{"compound": "Sr₂MnTeO₆", "space_group": "I4/m, #87", "system": "(101) slab, from the bulk band edges", "method": "ML-r²SCAN+U", "ionization potential [eV]": 3.32}
{"compound": "WN/AlAs(001) interface", "method": "ML-r2SCAN", "interface energy E_int [J m-2]": -1.37}
{"compound": "indium lead telluride InPbTe", "space_group": "P4/nmm, #129", "method": "ML-r²SCAN+rVV10", "heat of formation [eV per atom]": -0.27}
{"compound": "TaNb₃Te₃SeS₄", "space_group": "P6̄m2, #187", "method": "ML-HSE06", "estimated bandgap energy [eV]": 0.00}
{"compound": "EuTi₃B₂S₃", "space_group": "P2/m, #10", "system": "(101̄) slab", "method": "ML-PBEsol", "workfunction [eV]": 3.69}
{"compound": "Ag2Al2Te3Se", "space_group": "C2", "system": "Ni on Al's site", "method": "ML-r²SCAN+rVV10 with HSE06 band edges", "remark": "further charges may be stable", "trap level E_t − E_v (0/-) [eV]": 0.57}
{"compound": "Ti₃Ta gate on HfO₂", "method": "ML-r2SCAN", "remark": "a learned potential made the glass", "work of adhesion W_ad for rigid separation [J m-2]": 4.05}
{"compound": "a-Sr₁₁.₁Zr₁₀.₇Si₉.₆Ti₅.₆O₆₃", "method": "ML-r²SCAN+rVV10", "remark": "a learned potential made the glass", "density ρ [g/cm³]": 4.11}